Machine-learning estimates, not calculations

monoclinic HfO₂ [P2₁/c, monoclinic], N on the O site adjacent to I on the O site by ML-estimated HSE06 -> binding energy Eb (energy released on pairing) for (I_O–N_O) (q = 0) from I_O (q = +1) + N_O (q = -1) 0.54 eV
beta-Ga₂O₃, interstitial O adjacent to S on the O site by estimated HSE06 -> binding energy Eb (energy released on pairing) for Fermi level at the host's own trapped hole's level 1.26 eV
α-Al₂O₃, W on the Al site adjacent to Ge on the Al site by ML-predicted HSE06 -> binding energy Eb (energy released on pairing) for (Ge_Al–W_Al) (q = +1) from Ge_Al (q = +1) + W_Al (q = 0) 0.1 eV